Estimated by a model fitted to DFT

## film of SrSn (010) (Cmcm) on AuSn (101̄1) (P6₃/mmc)
estimated r2SCAN+rVV10 results
W_sep: 1.42 J/m²

## R-3m RbLuSe2(10-11) on R-3m RbLaS2(10-11)
estimated r2SCAN+rVV10 results
W_sep: 0.52 J/m²

## film of PtTe (0001) (R3̄m) on Ba₂BiSbO₆ (0001) (R3̄)
estimated r2SCAN+rVV10 results
remark: this method failed a lab check: work of separation
W_sep: 0.39 J/m²

## film of RuB₂ (100) (Pmmn) on Ta (100) (Im3̄m)
estimated r2SCAN+rVV10 results
W_sep: 4.94 J/m²

## Im-3m Cr(100) on Cmcm ZrGe2(021)
estimated r2SCAN+rVV10 results
W_sep: 2.56 J/m²

## film of GeS (100) (Pnma) on CuAlO₂ (101̄0) (P6₃/mmc)
estimated r2SCAN+rVV10 results
W_sep: 0.41 J/m²

## I-4 ZnGa2Se4(001) on Fm-3m YN(100)
estimated r2SCAN+rVV10 results
W_sep: 1.43 J/m²

## film of PbS (111) (Fm3̄m) on BaTiO₃ (110) (P4mm)
estimated r2SCAN+rVV10 results
W_sep: 0.34 J/m²

## film of Er₂O₂Se (011̄1) (P3̄m1) on ZrO₂ (001) (P4₂/nmc)
estimated r2SCAN+rVV10 results
W_sep: 1.26 J/m²

## R-3m Bi(0001) on I41/amd YSi2(001)
estimated r2SCAN+rVV10 results
W_sep: 0.69 J/m²

## film of TiRu (110) (Pm3̄m) on Mg₃NF₃ (100) (Pm3̄m)
estimated r2SCAN+rVV10 results
remark: this method failed a lab check: work of separation
W_sep: 1.74 J/m²

## Fm-3m AcH2(111) on P63/mmc Ti2GaN(0001)
estimated r2SCAN+rVV10 results
W_sep: 2.29 J/m²